Machine-learning estimates, not calculations

1. cubic hafnium dodecaboride (110)/CsCl-type TmTl(110): ML-estimated r2SCAN+rVV10 work of separation per unit area 3.4 J/m2
2. yttrium(0001)/magnesium fluoride (101) interface: ML-estimated r2SCAN+rVV10 (remark: this method failed a lab check: a work of adhesion's change between two substrates) interface separation energy 0.9 J/m2
3. Fm-3m Au(100) on I4/mcm BaTe2(100): ML-estimated r2SCAN+rVV10 (remark: this method failed a lab check: work of separation) work of separation per unit area 1.2 J/m2
4. tetragonal niobium phosphide (001)/hexagonal dysprosium(10-11): ML-estimated r2SCAN+rVV10 work of separation per unit area 3.5 J/m2